Estimates, from a fitted model

Example 2.3. Ba1.98Mg0.02SiTe2S2 has an ML-estimated band gap of 2.06 eV.
Example 2.3. Zn2.9Hg0.1SbNS3 has an ML-estimated band gap of 2.40 eV.
Example 2.3. Gd0.87Eu0.13H3O3 has an ML-estimated band gap of 4.59 eV.
Example 2.3. Tl0.4Rb0.6Br has an ML-estimated band gap of 3.81 eV.
Example 2.3. Dy1.2Nd0.8O3 has an ML-estimated band gap of 4.67 eV.
Example 2.3. K2LiVS4 has an ML-estimated band gap of 2.22 eV.
Example 2.3. BiP3Pb2.25Ba0.75O12 has an ML-estimated band gap of 3.70 eV.
Example 2.3. As1 Pd1 Si1 has an ML-estimated band gap of 0.72 eV.
Example 2.3. CaGdCuSe3 has an ML-estimated band gap of 2.25 eV.
Example 2.3. Cd2 Cu3 Pb3 S8 has an ML-estimated band gap of 1.22 eV.
Example 2.3. LiBi0.14As0.86 has an ML-estimated band gap of 0.43 eV.
Example 2.3. AgGa0.8In0.2S2 has an ML-estimated band gap of 2.04 eV.